{"compound": "Sr4SbTe2I", "space_group": "I4/mmm", "method": "ML-r2SCAN+rVV10", "estimated least direct gap [eV]": 1.46}
{"compound": "Pb2CdZn3Mo2O12", "space_group": "I4_1/acd", "method": "ML-r2SCAN+U", "estimated least direct gap [eV]": 2.69}
{"compound": "Tc5Nb3O16", "space_group": "P2", "method": "ML-HSE06", "estimated least direct gap [eV]": 1.53}
{"compound": "Ba6Sc2In4O15", "space_group": "P2/c", "method": "ML-HSE06", "estimated least direct gap [eV]": 3.51}
{"compound": "Cs2NdAsO2F6", "space_group": "P-1", "method": "ML-r2SCAN+rVV10", "remark": "4f levels left out", "estimated least direct gap [eV]": 5.37}
{"compound": "In2SiF6", "space_group": "Fm-3m", "method": "ML-r2SCAN", "estimated least direct gap [eV]": 4.32}
{"compound": "Mg7MnV2O10", "space_group": "P2_12_12", "method": "ML-r2SCAN+U", "estimated least direct gap [eV]": 2.55}
{"compound": "Sr4In2HfO9", "space_group": "P321", "method": "ML-r2SCAN", "estimated least direct gap [eV]": 3.49}
{"compound": "Cu2BC4NBr2", "space_group": "C2", "method": "ML-HSE06", "estimated least direct gap [eV]": 1.72}
{"compound": "Sr2ZnF6", "space_group": "I4/mmm", "method": "ML-r2SCAN", "estimated least direct gap [eV]": 5.93}
{"compound": "BaTa6Fe2Mo3O18", "space_group": "P-1", "method": "ML-r2SCAN", "estimated least direct gap [eV]": 0.59}
{"compound": "YSbO3", "space_group": "Pnma", "method": "ML-r2SCAN+rVV10", "estimated least direct gap [eV]": 2.91}
{"compound": "LuPaO4", "space_group": "C2/m", "method": "ML-SCAN", "estimated least direct gap [eV]": 3.23}
{"compound": "Pb2HgO2F2", "space_group": "C2/m", "method": "ML-HSEsol", "estimated least direct gap [eV]": 3.45}
{"compound": "GaSi4H3Te", "space_group": "P2_1/m", "method": "ML-HSE06", "estimated least direct gap [eV]": 1.91}
{"compound": "ZnPa2Se6", "space_group": "P-31m", "method": "ML-HSE06", "estimated least direct gap [eV]": 1.81}
{"compound": "AgCr2SbO8", "space_group": "I-4m2", "method": "ML-r2SCAN", "estimated least direct gap [eV]": 0.75}
{"compound": "SrIF", "space_group": "P4/nmm", "method": "ML-HSE06", "estimated least direct gap [eV]": 5.37}
{"compound": "HfTiMnO6", "space_group": "P4_2/mnm", "method": "ML-r2SCAN+U", "estimated least direct gap [eV]": 1.58}
{"compound": "Na2ScAlSi4O12", "space_group": "C2", "method": "ML-HSE06", "estimated least direct gap [eV]": 7.15}
{"compound": "Rb4PbF6", "space_group": "R-3c", "method": "ML-HSE06", "estimated least direct gap [eV]": 6.12}
{"compound": "C5H5NO4Se", "space_group": "P2_12_12_1", "method": "ML-HSE06", "estimated least direct gap [eV]": 4.38}
{"compound": "SrCdI4", "space_group": "I4_1/a", "method": "ML-r2SCAN", "estimated least direct gap [eV]": 3.12}
{"compound": "NbCoGe", "space_group": "F-43m", "method": "ML-HSE06", "estimated least direct gap [eV]": 1.98}